At the ML-HSE06 hybrid DFT level, C16H13N3O5 (P21) shows a predicted band gap of 2.98 eV. At the ML-HSE06 hybrid DFT level, Pd4Ag3Si (I4/mmm) shows a predicted band gap of 0.00 eV. At the ML-HSE06 hybrid DFT level, Pa2Yb2O7 (Pbam) shows a predicted band gap of 0.34 eV. At the ML-HSE06 hybrid DFT level, CrO2F2 (chromyl fluoride) (P21) shows a predicted band gap of 4.05 eV. According to ML-HSE06 hybrid DFT, Cs4BaSr3As4O12 (P3) has a predicted band gap of 4.58 eV. According to ML-PBE0, NbSc15Ca8O32 (R-3m) has a predicted band gap of 2.47 eV. At the ML-HSE06 hybrid DFT level, RhNi3Mn3HfBa2 (P3) shows a predicted band gap of 0.00 eV. According to ML-HSE06 hybrid DFT, ZnMgGe2As4 (I-4) has a predicted band gap of 1.22 eV.